ML-r2SCAN gives crystalline CrGa on amorphous ZrO2 (remark: a learned potential made the glass; this method failed a lab check) an effective work function of 4.02 eV.